Estimates, from a fitted model

# ML-estimated elastic constant C33 [GPa]; ML-estimated melting temperature T_m [K]
PtBr2 23.2 677